Estimated by a model fitted to DFT

Q: What does ML-predicted r²SCAN+rVV10 give for MgO(100) grown on SiSe₂(110)?
A: The work of separation is 0.24 J/m².

Task: estimate the ML-predicted r²SCAN+rVV10 result for ZrGe(010) grown on FeNi₃(100).
Answer: work of separation 3.94 J/m²